Q: What does ML-r²SCAN give for a dilute Ti dopant in β-W?
A: The solution enthalpy referenced to the pure solute element is -0.4 eV.

Q: What does ML-r²SCAN give for a dilute Rh dopant in alpha-Cr?
A: The solution enthalpy referenced to the pure solute element is 0.2 eV.